formula & space group & case & method & remark & result \\
\hline
Sr2Bi4Ti5O18 & P1 & - & ML-DFT-r2SCAN & - & energy of formation -2.69 eV per atom \\
Sc2Ta3Ge4 & P21/c & (0 1 1) slab & ML-DFT-r2SCAN & - & work function 3.88 eV \\
Si17Ge9C9 & Pm & temperature: 300 & ML-DFT-r2SCAN & - & mean lattice thermal conductivity with one isotope of each element at 300 K by the Boltzmann equation in r2SCAN 69 W/(m K) \\
Y2O3 & P63/mmc & (21-32) surface & ML-DFT-r2SCAN & - & ionization potential 5.55 eV \\
Ba3Al2Ga2Ge3O15 & I-42m & - & ML-DFT-r2SCAN & - & electronic permittivity 2.99 \\
Fm-3m BaS(100) on R-3c AlF3(01-12) & - & - & ML-r2SCAN+rVV10 with HSE06 band edges & - & valence offset (film less substrate) 6.89 eV \\
Na3FeSe3 & C2/c & (3 1 -2) slab, from the bulk band edges & ML-DFT-r2SCAN & - & ionization potential 4.67 eV \\
AgHg2BiSe4 & I-42m & (001) surface & an ML model of the study of adsorption in HSE06+D4 (starting from r2SCAN+rVV10's structures) & - & adsorption energy of O by HSE06+D4 2.44 eV \\
YPt3 & Pm-3m & - & ML-PBEsol+SOC & - & resistivity at 300 K 15.2 μΩ cm \\
Ag2AuGa2 & C2/c & (1 1 2) slab & ML-DFT-r2SCAN & - & surface energy 0.70 J/m² \\
Ni8Pd2Cu & P42/mcm & - & ML-DFT-r2SCAN & - & bulk modulus 199 GPa \\
Sr5Ca3In7Pd4 & Aem2 & - & ML-DFT-r2SCAN & - & energy of formation -0.63 eV per atom \\
non-crystalline aluminum hafnium zirconium oxide (Hf/(Al+Hf+Zr) = 0.31, Zr/(Al+Hf+Zr) = 0.09) & - & - & ML-r2SCAN+rVV10 & a learned potential made the glass & formation energy -3.44 eV/atom \\
La4CoCr3O12 & P-1 & - & ML-r2SCAN+U & - & bulk modulus 190 GPa \\
MoGe & P213 & (1 1 0) slab & ML-DFT-PBEsol & - & surface energy 1.95 J/m² \\
P-3m1 ZrS2(0001)/P21/c Ca3WO6(001) & - & - & ML-r2SCAN+rVV10 & this method failed a lab check & work of separation 0.59 J/m² \\